Values estimated by a neural network for known or invented materials

## Zn7Ni8VO16 (R-3m)
ML-r²SCAN+U results
estimated gap slope with log volume: -3.14 eV

## LiBaYO3 (Cmcm)
ML-r²SCAN+rVV10 shifted to the HSE06 gap results
estimated onset above band gap: 0.530 eV

## VNi5Zn4 (P4/mmm)
ML-DFT-r2SCAN results
spin polarisation at Fermi level: 3 %

## Ba2SrMn2Zn9 (C2)
ML-DFT-r2SCAN results
colour CIELAB (L*): 80.9